Within ML-r²SCAN+rVV10, Na2LuYSe4 (No. 148) is found to have an effective mass (holes) of 0.77 mₑ.
Within ML-r²SCAN+rVV10, EuMg<sub>3</sub>(BF<sub>4</sub>)<sub>8</sub> (P1, no. 1) is found to have an effective mass (holes) of 48 mₑ.
NaBa<sub>4</sub>B<sub>3</sub>N<sub>6</sub> (Im-3m, no. 229) was studied in ML-DFT-r2SCAN, where its effective mass (holes) equals 1.08 mₑ.
Within ML-DFT-r2SCAN, RbSiBi2O6 (P1) is found to have an effective mass (holes) of 4.6 mₑ.